{"compound": "TiVW6", "space_group": "P4/mmm", "method": "ML-DFT-r2SCAN", "plasma energy ħω_p [eV]": 6.78}
{"compound": "Mg2HfIn", "space_group": "I4/mmm, No. 139", "method": "ML-DFT-r2SCAN", "plasma energy ħω_p [eV]": 4.08}
{"compound": "Co2Ni3Ir", "space_group": "C2/m, No. 12", "method": "ML-r2SCAN, from the Fermi surface", "mean plasma frequency [eV]": 4.93}
{"compound": "ScPd8Al2", "space_group": "Immm, No. 71", "method": "ML-DFT-r2SCAN", "plasma energy ħω_p [eV]": 4.12}
{"compound": "Sr2Fe4InAs3", "space_group": "P-4m2, No. 115", "method": "ML-DFT-r2SCAN", "plasma energy ħω_p [eV]": 1.57}
{"compound": "Ru15InB24", "space_group": "P3m1, No. 156", "method": "ML-DFT-r2SCAN", "plasma energy ħω_p [eV]": 3.08}
{"compound": "AlPd2Au6", "space_group": "C2/m", "method": "ML-DFT-r2SCAN", "plasma energy ħω_p [eV]": 6.14}
{"compound": "Mg3Zr3Zn2Ni16", "space_group": "P-3m1", "method": "ML-r2SCAN, from the Fermi surface", "mean plasma frequency [eV]": 2.46}